# Properties predicted by machine learning for real and hypothetical materials

We ran ML-HSE06 on Mo$_{3}$O$_{2}$ (R$\bar{3}$m) and found that its predicted band-gap energy is 0.00 eV. We ran ML-G0W0 with spin-orbit coupling on AlGa7P20 (Cm) and found that its predicted band-gap energy is 1.47 eV. We ran ML-HSE06 on ordered BeSn$_{0.5}$Si$_{0.5}$P$_{2}$ (P$\bar{4}$m2) and found that its predicted band-gap energy is 1.10 eV. We ran ML-HSEsol on MoV$_{7}$Ta$_{7}$PoO$_{40}$ (Cm) and found that its predicted band-gap energy is 3.34 eV.